At the ML-r2SCAN meta-GGA level, Ga₂PtSc₈ (space group C2/m, monoclinic) shows an elastic constant (C33) of 119 GPa.
According to ML-r2SCAN meta-GGA, B₁₀FeLu₂Sc₃ (space group Pm, monoclinic) has an elastic constant (C33) of 375 GPa.
At the ML-r2SCAN meta-GGA level, TaGaCrMn (space group P4mm) shows an elastic constant (C33) of 291 GPa.
At the ML-r2SCAN meta-GGA level, F₇Na₃Pd (space group P3₁21, trigonal) shows an elastic constant (C33) of 66 GPa.